Crystal; Symmetry; Method; Result
orthorhombic Y2Cu2Ga3; #63; ML-DFT-r2SCAN; R at λ = 650 nm 49.7 %
Sc5P4; Cmce; ML-DFT-r2SCAN; Pugh's ratio B/G 1.69
monoclinic AgAsSnS3; #11; ML-r2SCAN+rVV10; mean sound velocity v_m 1.89 km s⁻¹
triclinic Zr8Al3CoPd3Pt; #1; ML-DFT-r2SCAN; Curie-Weiss temperature θ_CW 38 K
monoclinic Y2NiGa3; #8; ML-DFT-r2SCAN; ε_1 at 633 nm 1.0
orthorhombic MgZnCoCuN2; #47; ML-DFT-r2SCAN; tensile modulus 152 GPa
orthorhombic Ba4SbAsO; #40; ML-r2SCAN and r2SCAN+rVV10; ionic dielectric constant 15.6
monoclinic Ir4CuIn; #12; ML-DFT-r2SCAN; C12 197 GPa